# Values estimated by a neural network for materials that may not exist

Within ML-r²SCAN+rVV10 with HSE06 band edges, In(101) deposited on MgAl2O4(001) is found to have a φBn of 2.96 eV.